Cr(110)/SnS2 monolayer by ML-r²SCAN+rVV10 with HSE06 band edges (remark: this method failed a lab check) -> ΦBn 1.0 eV
NbSe2/phosphorene monolayer by ML-r²SCAN+rVV10 with HSE06 band edges (remark: this method failed a lab check) -> ΦBn 1.3 eV
TiS2/WS2 monolayer by ML-r²SCAN+rVV10 with HSE06 band edges (remark: this method failed a lab check) -> ΦBn 1.9 eV
Ru(11-20)/PdSe2 monolayer by ML-r²SCAN+rVV10 with HSE06 band edges (remark: this method failed a lab check) -> ΦBn 1.2 eV
Pt3Sn(111)/ZrSe2 monolayer by ML-r²SCAN+rVV10 with HSE06 band edges (remark: this method failed a lab check) -> ΦBn 0.3 eV
Ni(100)/GaSe monolayer by ML-r²SCAN+rVV10 with HSE06 band edges (remark: this method failed a lab check) -> ΦBn 0.9 eV
Cu(100)/BiOBr monolayer by ML-r²SCAN+rVV10 with HSE06 band edges (remark: this method failed a lab check) -> ΦBn -0.5 eV
Pd(111)/TiS3 monolayer by ML-r²SCAN+rVV10 with HSE06 band edges (remark: this method failed a lab check) -> ΦBn 0.3 eV